# Values estimated by a neural network (not calculations)

formula, symmetry, case, theory, remark, result
pyrite-type platinum diarsenide, -, "O_{As} defect, Δμ at the growth limit of lowest defect ΔH_f", ML-r²SCAN with HSE06 band edges, further charges may be stable, formation energy with Fermi level in mid gap 1.47 eV
BeTe(001)–GdSi2 interface, -, -, ML-r²SCAN, -, interface energy -0.42 J/m²
largely disordered AlIr/amorphous Al2O3, -, -, ML-r²SCAN, a learned potential made the glass, unrelaxed work of separation 2.71 J/m²
amorphous Al21.9Si8.7Ta3.3Ti2.6O63.6, -, -, ML-r²SCAN, a learned potential made the glass, predicted gap with tail states 3.32 eV
tetragonal LuVO4 (lutetium vanadate), I4_1/a, H_{i} defect, ML-r²SCAN with HSE06 band edges, further charges may be stable, transition level above valence band (+1/0) 2.81 eV
pyrite-type platinic oxide, -, -, ML-r²SCAN, without LO-TO splitting, highest zone-center phonon frequency 671 cm⁻¹
"orthorhombic LaFeO3(100)/cubic ZrO2(110), lattice match 2", -, -, ML-r²SCAN+rVV10 with HSE06 band edges, -, valence offset (film less substrate) 0.24 eV
orthorhombic RbBa2NaSiO5, Ccc2, -, ML-DD-RSH-CAM, -, predicted band gap 6.82 eV